Surrogate-model predictions

Within estimated r2SCAN+rVV10, Ir₂P(100) [Fm3̄m] grown on VP(101̄0) [P6₃/mmc] is found to have a work of separation of 4.55 J/m².
Ru(101̄1) [P6₃/mmc] grown on ThTe(110) [Pm3̄m] was studied in estimated r2SCAN+rVV10, where its work of separation equals 3.43 J/m².
AgScO₂(011̄2) [R3̄m] grown on YPtSb(110) [F4̄3m] was studied in estimated r2SCAN+rVV10, where its work of separation equals 1.69 J/m².
Within estimated r2SCAN+rVV10, YH₂(110) [Fm3̄m] grown on Sr₂Ge(100) [Pnma] (remark: this method failed a lab check: work of separation) is found to have a work of separation of 1.27 J/m².
P6/mmm TiB2(0001) on I-42d ZnCN2(110) was studied in estimated r2SCAN+rVV10 (remark: this method failed a lab check: work of separation), where its work of separation equals 2.54 J/m².
Within estimated r2SCAN+rVV10, Pd(111) [Fm3̄m] grown on IrGe(011) [Pnma] is found to have a work of separation of 3.29 J/m².
AlAs(110) [F4̄3m] grown on AlInAs₂(001) [P4̄m2] [zincblende (100)] was studied in estimated r2SCAN+rVV10, where its work of separation equals 0.82 J/m².
Within estimated r2SCAN+rVV10, ZrSi₂(010) [Cmcm] grown on SrH₂(100) [Pnma] (remark: this method failed a lab check: work of separation) is found to have a work of separation of 1.97 J/m².
LiRhO₂(101̄4) [R3̄m] grown on AgInS₂(110) [I4̄2d] was studied in estimated r2SCAN+rVV10, where its work of separation equals 1.24 J/m².
Within estimated r2SCAN+rVV10, P6/mmm MgB2(10-11) on Fm-3m Ca(100) is found to have a work of separation of 1.76 J/m².
I4/mcm CuAl2(110) on Pm-3m SmRh(110) was studied in estimated r2SCAN+rVV10, where its work of separation equals 2.79 J/m².
TaB₂(101̄2) [P6/mmm] grown on ZrS(001) [P4/nmm] was studied in estimated r2SCAN+rVV10, where its work of separation equals 2.04 J/m².
Zn(0001) on Ta-ended TaB2(0001) (aluminium diboride structure) was studied in estimated r2SCAN+rVV10 (remark: this method has passed no lab check, and failed one on pairs that react), where its work of separation equals 3.36 J/m².
ZrTe(101̄0) [P6̄m2] grown on Cu₂ZnSiS₄(010) [Pmn2₁] was studied in estimated r2SCAN+rVV10 (remark: this method failed a lab check: work of separation), where its work of separation equals 0.31 J/m².
In(101) [I4/mmm] grown on WB₂(101̄2) [P6₃/mmc] was studied in estimated r2SCAN+rVV10, where its work of separation equals 2.07 J/m².
Within estimated r2SCAN+rVV10, the ReB₂(112̄0) (rhenium diboride structure)/Ba(110) interface (remark: this method has passed no lab check, and failed one on pairs that react) is found to have a work of separation of 2.4 J/m².